Output of a DFT surrogate

With ML-DFT-r2SCAN, we obtain for a neutral Ca monovacancy (V$_{\mathrm{Ca}}$) in tetragonal Ti$_{4}$Ca$_{3}$BaO$_{12}$ (I4mm) (calcium-rich environment) an E$_{form}$ of 9.1 eV. With ML-DFT-r2SCAN, we obtain for hexagonal Ag$_{3}$Fe$_{3}$Ti$_{2}$ (P6$_{3}$/mmc) an incompressibility of 119 GPa. Calculations on a neutral As vacancy in Ti4Mo14As3W2C7 (P42/n) (As-rich) with ML-DFT-r2SCAN yield an E$_{form}$ of 2.6 eV. Calculations on P4/nmm BaZrN$_{2}$(001) grown on Pnma YF$_{3}$(010) with ML-r2SCAN+rVV10 (remark: this method failed a lab check) yield a work per unit area to separate the interface into two free surfaces of 0.4 J/m2. With ML-DFT-r2SCAN, we obtain for orthorhombic MnGeB (Cmcm) a ΔE$_{f}$ of 0.0 eV/atom. Calculations on monoclinic C$_{3}$H$_{6}$AuIN$_{2}$S (P2$_{1}$/c) (at T = 300 K) with ML-DFT-r2SCAN yield a lattice thermal conductivity κ$_{l}$ in the absence of isotopic disorder of 0.9 W/m·K. Calculations on rhombohedral Ca$_{8}$BaAs$_{6}$ (R$\bar{3}$) with ML-r2SCAN+rVV10 yield a hole effective mass m$_{p}$* of 0.7 m0. Calculations on orthorhombic AlBiO$_{3}$ (Pna2$_{1}$) with ML-r2SCAN, quasi-harmonic to first order yield a mean linear thermal expansion coefficient at 300 K from r2SCAN of 9 ppm/°C. Calculations on NH4NaSBe4·2H2O (P212121) with ML-r2SCAN+rVV10 yield an effective mass of electrons of 0.7 m0. Calculations on antisite In on the Rb sublattice (In$_{\mathrm{Rb}}$) in trigonal V$_{2}$InRb$_{3}$O$_{8}$ (P$\bar{3}$m1) (growth conditions giving the lowest defect formation energy) with ML-r2SCAN with HSE06 band edges (remark: further charges may be stable) yield a defect formation energy at mid-gap of 1.1 eV. Calculations on orthorhombic Pd$_{3}$V$_{4}$Gd$_{6}$O$_{2}$ (Pmna) with ML-DFT-r2SCAN yield a Drude plasma frequency of 1.7 eV. With ML-DFT-r2SCAN, we obtain for the Ta–Zr antisite pair in monoclinic TaZr$_{3}$Ca$_{23}$RbO$_{32}$ (Cm) (charge: 0) an energy required to interchange two atoms on nearby lattice sites of -0.1 eV. Calculations on In0.75Ga0.25P/Al0.9375Ga0.0625As on GaAs(001) with ML-HSE06 + spin-orbit coupling (remark: this method failed a lab check) yield a CBO (second layer relative to the first layer) of 0.2 eV. With ML-r2SCAN with HSE06 band edges, we obtain for ScB$_{12}$ on SiGe(110) (remark: this method failed a lab check) an n-type barrier height of 0.6 eV. With ML-r2SCAN+U, we obtain for the (110) surface of SrMnGeO5 (P43) (from the bulk band edges) an E$_{vac}$ − E$_{VBM}$ of 6.4 eV. With ML-r2SCAN+rVV10 with HSE06 band edges, we obtain for Pn$\bar{3}$m SiC$_{2}$N$_{4}$(100)/P4$_{2}$/mnm SnO$_{2}$(101), coincidence cell 2 a VBO (film relative to the substrate) of 1.2 eV. Calculations on triclinic Al$_{22}$GaYGe$_{6}$O$_{48}$ (P1) with ML-DFT-r2SCAN yield a G-modulus of 115 GPa. With ML-r2SCAN+rVV10, we obtain for MoB$_{2}$(01$\bar{1}$2) with a Rh(111) overlayer (remark: this method failed a lab check) a reversible work per unit area to separate the interface into two free surfaces of 4.3 J/m2. With ML-DFT-r2SCAN, we obtain for cubic Zn$_{3}$Ti (Pm$\bar{3}$m) an electron-phonon resistivity at 300 K of 23 micro-ohm cm. With ML-DFT-HSE06, we obtain for monoclinic pentacalcium trialuminate (P2$_{1}$/c) (remark: without LO-TO splitting) a highest-frequency Γ mode without LO–TO splitting of 924 cm-1. Calculations on Ta5Nb4V (Fd-3m) with ML-DFT-r2SCAN yield an incompressibility of 180 GPa. With ML-r2SCAN+U on a learned potential's paths, we obtain for O vacancy diffusion in pyrochlore Y$_{2}$Mn$_{2}$O$_{7}$ (ion charge: -2, path: the easiest) an activation energy for migration of 0.9 eV. With ML-r2SCAN+U, we obtain for Ra2Ti11O24 (Pbcm) an estimated bandgap of 3.1 eV. Calculations on monoclinic ScLa$_{5}$Se$_{6}$ (C2/m) with ML-r2SCAN+rVV10 yield a ΔE$_{f}$ of -2.2 eV/atom. Calculations on rhombohedral ScInP$_{2}$ (R3m) with ML-HSE06+D3 (remark: without LO-TO splitting) yield a highest-frequency Γ mode without LO–TO splitting of 360 cm-1. Calculations on an In monovacancy (V$_{\mathrm{In}}$) in tetragonal InCd$_{2}$PN$_{4}$ (I$\bar{4}$) with ML-DFT-HSE06 (remark: further charges may be stable) yield a (0/−) thermodynamic transition level above the valence band edge of 1.3 eV. With ML-r2SCAN with HSE06's shift, we obtain for non-crystalline 80.2SiO$_{2}$–14.4K$_{2}$O–5.4Na$_{2}$O (mol%) (remark: a learned potential made the glass; this method failed a lab check) an estimated optical gap E$_{opt}$ from Tauc extrapolation of 6.0 eV. With ML-r2SCAN+rVV10, we obtain for TaOF3 (C2) an effective mass of electrons of 1.5 m0. Calculations on Zn in Ta at 600 K with ML-DFT-r2SCAN yield a free energy of solute segregation to grain boundaries of -0.8 eV. Calculations on P$\bar{3}$m1 ZrS$_{2}$(0001)/Fm$\bar{3}$m SrS(100) with ML-r2SCAN+rVV10 with HSE06 band edges yield a VBO (film relative to the substrate) of -0.9 eV. Calculations on tetragonal Bi$_{4}$Y$_{5}$As (I4/mmm) with ML-r2SCAN+rVV10 yield an estimated bandgap of 0.0 eV. With ML-DFT-r2SCAN, we obtain for tetragonal Rh$_{9}$Ir$_{2}$Cs (P4/mbm) an incompressibility of 110 GPa.